| crystal | space group | theory | shear modulus [GPa] |
|---|---|---|---|
| CFe12N2 | P312 | ML-r²SCAN | 75 |
| NiTc2TiV2 | P4_2/mmc | ML-r²SCAN | 98 |
| Na2BaW2O8 | R-3 | ML-r²SCAN | 17.2 |
| Pd4Sb4Zr3 | Pm | ML-r²SCAN | 42.5 |